Values estimated by a neural network (not first-principles results):

When CuIr3 (Pm-3m, cubic) is calculated with ML-DFT (r2SCAN), the resistivity ρ at 300 K is 15.7 μΩ cm.

When BaAu9Sb2 (R-3m, rhombohedral) is calculated with ML-DFT (PBEsol), the resistivity ρ at 300 K is 62 μΩ cm.

We ran ML-DD-RSH-CAM on substitutional Br on the O site in CaO2 (C2/c, monoclinic) (remark: further charges may be stable) and found that its (0/+1) donor level above the valence band is 3.04 eV.

We ran ML-r2SCAN+rVV10 on BeB2H6 (Ibam, orthorhombic) and found that its estimated bandgap energy is 5.79 eV.